amorphous In19.4Ge6.9Sn5.5Si4.8O63.4 was studied in ML-r²SCAN (remark: a learned potential made the glass), where its static dielectric constant equals 12.7.
amorphous Ta13.8Ti11.3Bi7.1O67.8 was studied in ML-r²SCAN (remark: a learned potential made the glass), where its static dielectric constant equals 25.2.
amorphous Ta20.9Bi10.8O68.4 was studied in ML-r²SCAN (remark: a learned potential made the glass), where its static dielectric constant equals 23.4.
Within ML-r²SCAN, amorphous Ni75Ta17Hf8 oxide (remark: a learned potential made the glass) is found to have a static dielectric constant of 14.9.